MgAlTaON glass (24.8 at.% Mg, 15.5 at.% Al, 4 at.% Ta, 51.3 at.% O and 4.5 at.% N) by ML-HSE (remark: a learned potential made the glass) → estimated gap with tail states 4.27 eV
SiTaAlON glass (16 at.% Si, 14 at.% Ta, 2.6 at.% Al, 59.9 at.% O and 7.4 at.% N) by ML-HSE (remark: a learned potential made the glass) → estimated gap with tail states 4.02 eV
amorphous Si52Y32Al10La6 oxide by ML-r²SCAN (remark: a learned potential made the glass) → estimated gap with tail states 4.60 eV
amorphous Si25Ge24Se40S11 by ML-HSE (remark: a learned potential made the glass) → estimated gap without tail states 2.16 eV
AlSiYON glass (21.8 at.% Al, 13.6 at.% Si, 3.5 at.% Y, 53.2 at.% O and 7.9 at.% N) by ML-r²SCAN (remark: a learned potential made the glass) → estimated gap with tail states 3.72 eV
amorphous As81Al19 oxynitride with 14% N by ML-r²SCAN (remark: a learned potential made the glass) → estimated gap with tail states 2.88 eV
Se-As glass (17 at.% As, balance Se) by ML-HSE (remark: a learned potential made the glass) → estimated gap without tail states 2.16 eV
amorphous Si48Al31Ta21 oxide by ML-HSE (remark: a learned potential made the glass) → estimated gap with tail states 4.98 eV
Se-Ge-Sb-As glass (24 at.% Ge, 16 at.% Sb and 10 at.% As, balance Se) by ML-r²SCAN+D3 (remark: a learned potential made the glass) → estimated gap without tail states 1.42 eV
SiTaON glass (33.7 at.% Si, 3.3 at.% Ta, 37.8 at.% O and 25.2 at.% N) by ML-r²SCAN (remark: a learned potential made the glass) → estimated gap with tail states 2.44 eV
amorphous Si62Y31Ti7 oxide by ML-HSE (remark: a learned potential made the glass) → estimated gap with tail states 4.88 eV
lanthanum silicon aluminum oxide glass (Si/(La+Si+Al) = 0.4, Al/(La+Si+Al) = 0.14) by ML-r²SCAN (remark: a learned potential made the glass) → estimated gap with tail states 4.49 eV
SiAlYON glass (21.8 at.% Si, 11.9 at.% Al, 5.9 at.% Y, 40.5 at.% O and 19.9 at.% N) by ML-r²SCAN (remark: a learned potential made the glass) → estimated gap with tail states 3.54 eV
Ge-Se-Sb-Si-Te glass (26 at.% Se, 15 at.% Sb, 11 at.% Si and 9 at.% Te, balance Ge) by ML-HSE (remark: a learned potential made the glass) → estimated gap without tail states 1.49 eV
Te-Sb glass (19 at.% Sb, balance Te) by ML-HSE (remark: a learned potential made the glass) → estimated gap without tail states 1.06 eV
Se-Si-Sb-As glass (8 at.% Si, 8 at.% Sb and 5 at.% As, balance Se) by ML-HSE (remark: a learned potential made the glass) → estimated gap without tail states 2.07 eV
Te-S-Si-As glass (30 at.% S, 18 at.% Si and 12 at.% As, balance Te) by ML-HSE (remark: a learned potential made the glass) → estimated gap without tail states 1.92 eV
silicon strontium yttrium oxide glass (Sr/(Si+Sr+Y) = 0.31, Y/(Si+Sr+Y) = 0.15) by ML-HSE (remark: a learned potential made the glass) → estimated gap with tail states 5.49 eV
SiMgON glass (26.1 at.% Si, 15.3 at.% Mg, 41 at.% O and 17.6 at.% N) by ML-HSE (remark: a learned potential made the glass) → estimated gap with tail states 4.33 eV
silicon lanthanum strontium oxide glass (La/(Si+La+Sr) = 0.33, Sr/(Si+La+Sr) = 0.09) by ML-HSE (remark: a learned potential made the glass) → estimated gap with tail states 5.74 eV
amorphous Sb7Ge12S67Te14 by ML-HSE (remark: a learned potential made the glass) → estimated gap without tail states 2.20 eV
Te-Ge-Sb-S glass (19 at.% Ge, 16 at.% Sb and 11 at.% S, balance Te) by ML-r²SCAN+D3 (remark: a learned potential made the glass) → estimated gap without tail states 1.07 eV
As-Se-Si-Te glass (26 at.% Se, 21 at.% Si and 17 at.% Te, balance As) by ML-HSE (remark: a learned potential made the glass) → estimated gap without tail states 1.97 eV
silicon lanthanum tantalum oxide glass (La/(Si+La+Ta) = 0.2, Ta/(Si+La+Ta) = 0.14) by ML-r²SCAN (remark: a learned potential made the glass) → estimated gap with tail states 4.21 eV
SiZrScON glass (20.5 at.% Si, 14.1 at.% Zr, 2.6 at.% Sc, 42.1 at.% O and 20.7 at.% N) by ML-r²SCAN (remark: a learned potential made the glass) → estimated gap with tail states 2.84 eV
Te-Ge-Ga-Se glass (26 at.% Ge, 14 at.% Ga and 6 at.% Se, balance Te) by ML-r²SCAN+D3 (remark: a learned potential made the glass) → estimated gap without tail states 1.05 eV
As-Te-Ge-Se glass (24 at.% Te, 22 at.% Ge and 11 at.% Se, balance As) by ML-HSE (remark: a learned potential made the glass) → estimated gap without tail states 1.51 eV
GeTaON glass (17.7 at.% Ge, 13.9 at.% Ta, 65 at.% O and 3.4 at.% N) by ML-r²SCAN (remark: a learned potential made the glass) → estimated gap with tail states 3.42 eV
silicon lanthanum magnesium aluminum oxide glass (La/(Si+La+Mg+Al) = 0.23, Mg/(Si+La+Mg+Al) = 0.17, Al/(Si+La+Mg+Al) = 0.12) by ML-r²SCAN (remark: a learned potential made the glass) → estimated gap with tail states 4.43 eV
amorphous Si88Sc12 oxide by ML-r²SCAN (remark: a learned potential made the glass) → estimated gap with tail states 4.73 eV
amorphous Ge90Al10 oxide by ML-r²SCAN (remark: a learned potential made the glass) → estimated gap with tail states 3.72 eV
Se-S-Ge-Sb glass (29 at.% S, 13 at.% Ge and 9 at.% Sb, balance Se) by ML-r²SCAN+D3 (remark: a learned potential made the glass) → estimated gap without tail states 1.81 eV